Task: estimate the ML-r2SCAN+rVV10 with HSE06 band edges result for the point defect Nb_{Zr} in monoclinic K2ZnZrS4 (Cm, monoclinic) (remark: further charges may be stable).
Answer: charge-state transition level (0/1−) referenced to the VBM 2.0 eV

Q: What does ML-DFT (r2SCAN) give for the (101) tetragonal AcTh2GeN5 surface (I4/mcm, tetragonal)?
A: The ionization potential (IP) is 4.1 eV.

Q: What does ML-DFT (r2SCAN) give for amorphous W59Ti41 (remark: a learned potential made the glass)?
A: The formation energy per atom is 0.2 eV per atom.

Q: What does ML-r2SCAN+rVV10 give for P21/c HfO2(10-1) on Fd-3m Y2Ti2O7(100) (remark: this method failed a lab check)?
A: The ideal work of separation is 2.1 J m-2.

Q: What does ML-DFT (r2SCAN) give for GeSi15 (P-1) (remark: without LO-TO splitting)?
A: The highest-frequency Γ mode without LO–TO splitting is 514 cm⁻¹.

Q: What does ML-DFT (r2SCAN) give for NbCuZn (I4/mmm)?
A: The estimated band-gap energy is 0.0 eV.

Task: estimate the ML-r2SCAN+rVV10 result for amorphous 72.6SiO2·18.5Al2O3·8.9Li2O (remark: a learned potential made the glass).
Answer: formation energy per atom -3.0 eV per atom

Q: What does ML-DFT (r2SCAN) give for YRhAg2 (I4/mmm)?
A: The modulus of rigidity is 39 GPa.

Task: estimate the ML-DFT (r2SCAN) result for dilute-limit Cu incorporation in omega-titanium.
Answer: solution energy relative to the elemental solute 0.4 eV

Task: estimate the ML-RPBE result for the (10-10) surface of AuSbTe3 (R-3m).
Answer: adsorption energy of atomic oxygen at the GGA-RPBE level 1.6 eV

Task: estimate the ML-HSE06, on the structure from r2SCAN+U result for monoclinic GdMoO2(OH)2 (P21, monoclinic).
Answer: high-frequency dielectric constant 4.1

Task: estimate the ML-hybrid DFT (HSE06) result for tetragonal Cd2SeSn (P-4m2, tetragonal).
Answer: high-frequency dielectric constant 12

Task: estimate the ML-r2SCAN+rVV10 with HSE06 band edges result for 1L SnSe supported on Ir(111) (remark: this method failed a lab check).
Answer: n-type Schottky barrier height 0.8 eV

Q: What does ML-HSEsol give for hexagonal RbLiSn2Te3 (P63mc, hexagonal)?
A: The estimated band-gap energy is 1.2 eV.

Q: What does ML-r2SCAN+rVV10 give for the neutral point defect V_{S} in rhombohedral Bi4Ge3Se6S6 (R3c, rhombohedral) (S-rich regime)?
A: The formation enthalpy is 1.4 eV.

Q: What does ML-DFT (r2SCAN) give for the largely disordered La/amorphous ZrO2 interface (remark: a learned potential made the glass)?
A: The unrelaxed W_sep is 4.2 J m-2.